Provenance: each value below was estimated by a machine-learned model emulating the named method, and none was calculated or measured. Some random noise has been added.

We consider a S interstitial defect neighboring a Mn interstitial defect in HfSiO4 (#141), for which the ML-predicted hybrid DFT (HSE06) binding energy of the complex (neutral defects, positive if bound) is 3.6 eV.
For the pair binding energy for neutral pair from neutral constituents (positive if bound) of the P(Sn)-Fe(i) complex in α-tin(II) oxide, ML-predicted hybrid DFT (HSE06) yields 1.6 eV.
The table lists the ML-predicted hybrid DFT (HSE06) binding energy for neutral pair from neutral constituents (energy released on pairing) for Sb on O's site next to interstitial Ag in Si2N2O (Cmc21) as 3.4 eV.
Here the binding energy (positive if they attract) (between neutral defects) for an interstitial hafnium atom neighboring sulfur at the antimony position in zinc-blende gallium(III) antimonide is given by ML-predicted hybrid DFT (HSE06) as 0.7 eV.
Checked the ML-predicted hybrid DFT (HSE06) binding energy (neutral defects, positive means attraction) for the Au-Bi pair (Au(La)–Bi(La)) in hexagonal lanthanum sesquioxide and got 3.1 eV.
If you need the pairing energy (> 0 is attractive) for neutral pair from neutral constituents for nickel at an interstitial site paired with gold at an interstitial site in ZnO, ML-predicted hybrid DFT (HSE06) gives 1.5 eV.
In the case of B(i)–Au(C) in carbon (#227), the E_bind (neutral pair from neutral constituents, positive if bound) from ML-predicted hybrid DFT (HSE06) is about 4.5 eV.
For the defect binding energy (pair and separate parts all uncharged, positive means bound) for an extra Fe atom on the monolayer next to a single F atom replacing S in monolayer WS2, the ML-predicted hybrid DFT (HSE06) value is 1.71 eV.
If ML-predicted hybrid DFT (HSE06) is used for an As–Li defect pair (As(Zr)–Li(i)) in monoclinic ZrO2, the resulting Eb (positive if bound) for neutral defects is 2.1 eV.
Note on a defect pair of Na incorporated on the Si sublattice and an interstitial H atom in β-silicon nitride: association energy for neutral pair from neutral constituents (positive if bound) with ML-predicted hybrid DFT (HSE06) is 4.78 eV.
For Sc-site Sn adjacent to Hf at an interstitial site (Sn<sub>Sc</sub>–Hf<sub>i</sub>) in C-type Sc<sub>2</sub>O<sub>3</sub>, the ML-predicted hybrid DFT (HSE06) E<sub>b</sub> (neutral defects, energy cost of separating the pair) is 1.3 eV.
Based on ML-predicted hybrid DFT (HSE06), the E_bind (neutral pair from neutral constituents, isolated defects minus complex) for interstitial Au next to interstitial Au in β-Ga2O3 (C2/m) is estimated at about 0.36 eV.
The ML-predicted hybrid DFT (HSE06) data give the binding energy of the complex (positive if bound) for neutral defects for a Hf interstitial defect paired with a Co interstitial defect in InP (indium phosphide) as 1.24 eV.
Question: For the Fe-F pair (Fe_Ga–F_i) in beta-Ga2O3, what is the binding energy Eb for neutral pair from neutral constituents (positive = bound) in ML-predicted hybrid DFT (HSE06)? Answer: about 1.37 eV.
If you need the neutral-pair binding energy for the nearest-neighbour configuration of an adsorbed Ag atom and Ta substituting for W in monolayer WS2, ML-predicted hybrid DFT (HSE06) gives 1.9 eV.
With ML-predicted hybrid DFT (HSE06), the E<sub>b</sub> (energy released on pairing) for neutral pair from neutral constituents for a nearest-neighbor Cu<sub>Al</sub>–N<sub>O</sub> pair in theta-alumina is about 1.7 eV.
The value we adopt for the ML-predicted hybrid DFT (HSE06) binding energy (neutral pair from neutral constituents, energy cost of separating the pair) of a fluorine–hydrogen defect pair (F_i–H_i) in ceria (CeO2) is 2.75 eV.
For As on O's site next to interstitial Cr in MgO (Fm-3m), the ML-predicted hybrid DFT (HSE06) binding energy Eb (neutral pair from neutral constituents, energy released on pairing) is about 5.7 eV.
